Machine-learning estimates, not calculations

4H-SiC in P63mc, B on Si's site next to Mg on Si's site
functional: surrogate HSE06
remark: shallow levels aren't counted
transition level above valence band (-1/-2): 1.2 eV

BN in F-43m, Na on B's site next to a vacancy of N
functional: ML-HSE06
binding energy (positive if they attract) (Na_B(-2) + v_N(+1) → Na_B–v_N(-1)): 4.53 eV

orthorhombic hafnium oxide (HfO2) in Pca21, defect pair of substitutional P on the Hf site and substitutional Sr on the Hf site
functional: ML-HSE06
binding energy (positive if they attract) (P_Hf(+1) + Sr_Hf(-2) → P_Hf–Sr_Hf(-1)): 1.1 eV

α-alumina, defect pair of substitutional B on the Al site and substitutional Zr on the Al site
functional: estimated HSE06
remark: shallow levels aren't counted
transition level above valence band (0/-1): 6.34 eV

wurtzite aluminum nitride in P63mc, defect pair of substitutional Ca on the Al site and substitutional Na on the Al site
functional: estimated HSE06
remark: shallow levels aren't counted
transition level above valence band (0/-1): 1.29 eV

HfZrO4 in Pc, W on Zr's site next to interstitial Be, an ordered alloy
functional: ML-HSE06
binding energy (positive if they attract) (Fermi level at mid-gap): -0.15 eV

hexagonal gallium nitride (GaN) in P63mc, vacancy-mediated Fe diffusion on the Ga sublattice, wurtzite, -4 charge state
functional: ML-estimated r2SCAN
migration barrier: 1.99 eV

2H-tungsten disulfide in P63/mmc, defect pair of substitutional Cu on the W site and substitutional K on the W site
functional: ML-predicted HSE06
remark: shallow levels aren't counted
transition level above valence band (0/-1): 0.41 eV